According to ML-r²SCAN+rVV10, a-Al₀.₄₁Si₀.₃₉B₀.₂O₁.₇ (remark: a learned potential made the glass) has a dens. of 2.4 g/cm^3.
According to ML-r²SCAN+rVV10, a-Hf₀.₉₇Pb₀.₀₃Ox (remark: a learned potential made the glass) has a dens. of 9.5 g/cm^3.
At the ML-r²SCAN+rVV10 level, amorphous Se71K29 oxide (remark: a learned potential made the glass) shows a dens. of 3.8 g/cm^3.
At the ML-r²SCAN+rVV10 level, a-Te₀.₅S₀.₃₆Si₀.₁₄ (remark: a learned potential made the glass) shows a dens. of 4.1 g/cm^3.